Estimated by a model fitted to DFT

| Formula | Case | Functional | Remark | Distance of the +2/+1 level below the conduction band [eV] |
|---|---|---|---|---|
| monoclinic HfO2 | Zr on the Hf sublattice in the first coordination shell of one Cr atom in an interstitial position | estimated HSE06 | shallow levels aren't counted | 2.91 |